formula  space group  system  method  remark  result
magnesium titanate (10−14) with a bismuth(0001) overlayer  -  -  ML-r2SCAN+rVV10  this method failed a lab check  work of separation 0.34 J/m²
Al29Sn7.6Te1.5O61.8 glass  -  -  ML-r2SCAN+rVV10  a learned potential made the glass  Young's modulus of elasticity 154 GPa
LaPr15Bi16O48  #146  -  ML-DFT (r2SCAN)  -  B0 68 GPa
SrScAgSeS2  #63  -  ML-r2SCAN+rVV10  -  conduction-band effective mass 1.10 m₀
TiAl-terminated Ti3AlN(001) with a nickel monoaluminide (110) overlayer  -  -  ML-r2SCAN+rVV10  this method failed a lab check  work of separation 3.04 J/m²
monolayer Bi2Te3 on Pd(110)  -  -  ML-r2SCAN+rVV10 with HSE06 band edges  this method failed a lab check  electron Schottky barrier -0.34 eV
Cs3TlAu6S5  #157  (11-21) slab  ML-r2SCAN+rVV10  -  surface energy γ 0.37 J/m²
non-crystalline SnInGaAs (atomic ratio Sn:In:Ga:As = 77:13:4:6)  -  -  ML-DFT (r2SCAN)  a learned potential made the glass  static relative permittivity εr 26.8
Y3Sb  #71  -  ML-DFT (r2SCAN)  -  G 33.4 GPa
magnesium germanide (110) on molybdenum diselenide (0001)  -  -  ML-r2SCAN+rVV10  this method failed a lab check  work of separation 0.39 J/m²
ZnFePdO3  P2  -  ML-r2SCAN+U  -  formation energy per atom -1.31 eV atom⁻¹
NaBa2Lu2AsSe2S2  C2/m  (31-2) surface  ML-r2SCAN+rVV10  -  VBM depth below vacuum 3.94 eV